Rough figures, taken from calculations and perturbed at random

crystal & symmetry & system & method & complex binding energy (n-type limit, E$_F$ = E$_c$, energy cost of separating the pair) [eV] \\
\hline
wurtzite AlN & P63mc & Y on Al's site next to Y on Al's site & approximate HSE06 & 0.09 \\